Surrogate-model predictions

Calculations on P21/c LaTaO4(100) on Fddd Ag2SO4(011) with ML-r2SCAN+rVV10 yield an ideal work of separation (W_sep) of 1.18 J/m².
Calculations on Fm-3m ScS(100) on R-3m Sr3V2O8(01-12) with ML-r2SCAN+rVV10 (remark: this method failed a lab check: work of separation) yield an ideal work of separation (W_sep) of 1.05 J/m².
With ML-r2SCAN+rVV10, we obtain for Fm-3m Co(111) on Cmcm YGe(001) an ideal work of separation (W_sep) of 2.62 J/m².
With ML-r2SCAN+rVV10, we obtain for the Pt2Si3(0001)/RuAl2(001) interface (remark: this method failed a lab check: work of separation) an ideal work of separation (W_sep) of 2.7 J/m².
Calculations on the palladium(111)/cobalt monogermanide (110) interface with ML-r2SCAN+rVV10 yield an ideal work of separation (W_sep) of 3.61 J/m².
Calculations on the CoGa(110)/lanthanum bromide (11-20) interface with ML-r2SCAN+rVV10 (remark: this method failed a lab check: work of separation) yield an ideal work of separation (W_sep) of 0.32 J/m².
With ML-r2SCAN+rVV10, we obtain for the rhombohedral indium monoselenide (0001)/BiCuS2(100) interface an ideal work of separation (W_sep) of 0.3 J/m².
Calculations on the cubic germanium telluride (100)/cuprous oxide (110) interface with ML-r2SCAN+rVV10 yield an ideal work of separation (W_sep) of 1.23 J/m².
With ML-r2SCAN+rVV10, we obtain for P6/mmm BaAg5(0001) on I-42d MgGeP2(100) (remark: this method failed a lab check: work of separation) an ideal work of separation (W_sep) of 1.62 J/m².
Calculations on the Ir3Ge7(100)/mercury polonide (100) interface with ML-r2SCAN+rVV10 yield an ideal work of separation (W_sep) of 1.12 J/m².
With ML-r2SCAN+rVV10, we obtain for the titanium digermanide (010)/PdCu3(111) interface an ideal work of separation (W_sep) of 2.81 J/m².
With ML-r2SCAN+rVV10, we obtain for the sodium chloride (100)/bismuth triiodide (01-12) interface an ideal work of separation (W_sep) of 0.21 J/m².
Calculations on the lanthanum monotelluride (100)/calcium chloride (100) interface with ML-r2SCAN+rVV10 (remark: this method failed a lab check: work of separation) yield an ideal work of separation (W_sep) of 0.32 J/m².
Calculations on the TiRu(110)/tantalum nitride (11-20) (P-62m) interface with ML-r2SCAN+rVV10 yield an ideal work of separation (W_sep) of 3.92 J/m².
Calculations on the vanadium(110)/lanthanum scandate (010) interface with ML-r2SCAN+rVV10 (remark: this method failed a lab check: a work of adhesion's change between two substrates) yield a separation work of 2.21 J/m².
Calculations on Fm-3m CeO2(111) on F-43m BeS(110) with ML-r2SCAN+rVV10 yield an ideal work of separation (W_sep) of 1.24 J/m².
Calculations on the zinc selenide (110)/bismuth oxyselenide (112) interface with ML-r2SCAN+rVV10 yield an ideal work of separation (W_sep) of 0.51 J/m².
With ML-r2SCAN+rVV10, we obtain for Fm-3m NiO(100) on Pnma CsPbBr3(010) an ideal work of separation (W_sep) of 0.56 J/m².
With ML-r2SCAN+rVV10, we obtain for the YPd3(111)/TmAu(111) interface an ideal work of separation (W_sep) of 2.8 J/m².
Calculations on the scandium(0001)/vanadium carbide (110) interface with ML-r2SCAN+rVV10 (remark: this method has passed no lab check, and failed one on pairs that react) yield a separation work of 5.29 J/m².
With ML-r2SCAN+rVV10, we obtain for Al(001) on LiF(110) (rock salt structure) (remark: this method failed a lab check: a work of adhesion's change between two substrates) a separation work of 0.43 J/m².
Calculations on the nickel nitride (0001)/HoTl(111) interface with ML-r2SCAN+rVV10 yield an ideal work of separation (W_sep) of 3.26 J/m².
With ML-r2SCAN+rVV10, we obtain for Fm-3m Pt(110) on P42/mnm TaO2(100) an ideal work of separation (W_sep) of 2.65 J/m².
With ML-r2SCAN+rVV10, we obtain for the InGaP2(100) [zincblende (110)]/lanthanum copper oxysulfide (102) interface an ideal work of separation (W_sep) of 0.88 J/m².
Calculations on Fm-3m SrSe(100) on Pa-3 RuSe2(100) with ML-r2SCAN+rVV10 yield an ideal work of separation (W_sep) of 0.7 J/m².
Calculations on Pm-3m TiRe(110) on C2/m CuNbO3(110) with ML-r2SCAN+rVV10 (remark: this method failed a lab check: work of separation) yield an ideal work of separation (W_sep) of 2.86 J/m².
With ML-r2SCAN+rVV10, we obtain for the ditungsten boride (101)/magnesium diboride (10-11) interface an ideal work of separation (W_sep) of 3.96 J/m².
With ML-r2SCAN+rVV10, we obtain for the Cu3Al(100)/platinum monogermanide (101) interface an ideal work of separation (W_sep) of 2.83 J/m².
Calculations on the Pt2Te3(0001)/Zr5Ge3(0001) interface with ML-r2SCAN+rVV10 yield an ideal work of separation (W_sep) of 1.93 J/m².
Calculations on the TiGa3(112)/antimony telluride (0001) interface with ML-r2SCAN+rVV10 (remark: this method failed a lab check: work of separation) yield an ideal work of separation (W_sep) of 0.77 J/m².
Calculations on Fm-3m PaN(111) on Im-3m W(111) with ML-r2SCAN+rVV10 yield an ideal work of separation (W_sep) of 4.15 J/m².
Calculations on the BaNb7O9(001)/silver sulfate (001) interface with ML-r2SCAN+rVV10 (remark: this method failed a lab check: work of separation) yield an ideal work of separation (W_sep) of 1.14 J/m².